formula	space group	theory	result
TaAl3/Ga2AsP (110) metal-semiconductor junction	-	ML-r²SCAN	interfacial energy per unit area (γ_int) 1.23 J m-2
Be2Cu4S2IBr3	P-1	ML-r²SCAN	predicted E_gap 2.07 eV